| Formula | Symmetry | Method | Electronic dipole polarizability [Å³ per formula unit] |
|---|---|---|---|
| tetragonal MgAg2SiTe4 | #121 | ML-HSE06 | 41 |
| K2SrBe2Br8 | R-3m | ML-HSE06 | 35 |
| orthorhombic MgSeO4 | #62 | ML-HSE06 | 6.4 |
| rhombohedral Ba2Al2ZnW2O12 | #148 | ML-r2SCAN | 28 |